Predictions of a model fitted to DFT for known or invented materials

Rh(001) on top of Pt2Si(101); ML-r²SCAN+rVV10 (remark: this method failed a lab check); interface separation energy 3.6 J/m^2
In(101) on top of LiAlO2(100); ML-r²SCAN+rVV10 (remark: this method failed a lab check); interface separation energy 0.4 J/m^2
Pt3Sn(111) on NaTaO3(120) (orthorhombic perovskite structure); ML-r²SCAN+rVV10 (remark: this method failed a lab check); interface separation energy 0.7 J/m^2
Pb(111) on top of Sr-terminated SrZrO3(010); ML-r²SCAN+rVV10 (remark: this method failed a lab check); interface separation energy 0.5 J/m^2
Pb(001) on top of Zr-terminated SrZrO3(010); ML-r²SCAN+rVV10 (remark: this method failed a lab check); interface separation energy 0.5 J/m^2
Pt3Sn(111) on top of Si-terminated CoSi(111); ML-r²SCAN+rVV10 (remark: this method failed a lab check); interface separation energy 3.2 J/m^2
Pd(001) on top of B-terminated Ta2B(001); ML-r²SCAN+rVV10 (remark: this method failed a lab check); interface separation energy 4.9 J/m^2
Sn(100) on top of C49-type TiSi2(001); ML-r²SCAN+rVV10 (remark: this method failed a lab check); interface separation energy 1.5 J/m^2
Cd(0001) on BN(110) (zinc blende structure); ML-r²SCAN+rVV10 (remark: this method failed a lab check); interface separation energy 0.4 J/m^2
TiN(001) on top of Na2O(111); ML-r²SCAN+rVV10 (remark: this method failed a lab check); interface separation energy 0.6 J/m^2
Mg(0001) on Si2N2O(110) (sinoite structure); ML-r²SCAN+rVV10 (remark: this method failed a lab check); interface separation energy 1.6 J/m^2
Na(110) on top of zinc blende-type BN(110); ML-r²SCAN+rVV10 (remark: this method failed a lab check); interface separation energy 0.5 J/m^2
Pd(001) on Ta-ended TaN(10−12) (tungsten carbide structure); ML-r²SCAN+rVV10 (remark: this method failed a lab check); interface separation energy 5.0 J/m^2
Cu(111) on top of Mo5Si3(101); ML-r²SCAN+rVV10 (remark: this method failed a lab check); interface separation energy 3.5 J/m^2
Al(111) on top of bixbyite-type In2O3(110); ML-r²SCAN+rVV10 (remark: this method failed a lab check); interface separation energy 1.7 J/m^2
CuPd(110) on SrF2(110) (fluorite structure); ML-r²SCAN+rVV10 (remark: this method failed a lab check); interface separation energy 0.6 J/m^2
Sc(0001) on top of Mo2C(110); ML-r²SCAN+rVV10 (remark: this method failed a lab check); interface separation energy 4.2 J/m^2
Ir(111) on top of NiGe(210); ML-r²SCAN+rVV10 (remark: this method failed a lab check); interface separation energy 3.3 J/m^2
Au(111) on top of NbB(010); ML-r²SCAN+rVV10 (remark: this method failed a lab check); interface separation energy 3.6 J/m^2
Fe(110) on top of NaF(001); ML-r²SCAN+rVV10 (remark: this method failed a lab check); interface separation energy 0.4 J/m^2
Nb(110) on VB(111) (CrB structure); ML-r²SCAN+rVV10 (remark: this method failed a lab check); interface separation energy 5.0 J/m^2
Li(110) on top of HfSi2(111); ML-r²SCAN+rVV10 (remark: this method failed a lab check); interface separation energy 1.8 J/m^2
Mo(110) on top of NbC(001); ML-r²SCAN+rVV10 (remark: this method failed a lab check); interface separation energy 3.8 J/m^2
Na(110) on top of MoO2(100); ML-r²SCAN+rVV10 (remark: this method failed a lab check); interface separation energy 1.4 J/m^2